Surrogate-model predictions

## zinc-blende InP, Si on In's site next to interstitial Be
ML-predicted HSE06 results
binding energy (positive if they attract) (between neutral defects): 0.48 eV

## monoclinic HfO2 [P21/c], first-neighbour pair formed by N at an interstitial site and the N interstitial
ML-predicted HSE06 results
remark: shallow levels aren't counted
E(+2/0) − E_VBM: 2.35 eV